Neural-network predictions for real and hypothetical materials (not simulated directly).

[ML-r2SCAN+rVV10 with HSE06 band edges] Fm-3m Al(100) on P-1 HfZrO4(001) [baddeleyite (001)] (remark: this method failed a lab check): Schottky barrier height for electrons = 0.86 eV
[ML-r2SCAN+rVV10 with HSE06 band edges] TbHg(110) [Pm3̄m]/tin(IV) fluoride (001) [I4/mmm] Schottky contact (remark: this method failed a lab check; 4f levels left out): Schottky barrier height for electrons = -0.05 eV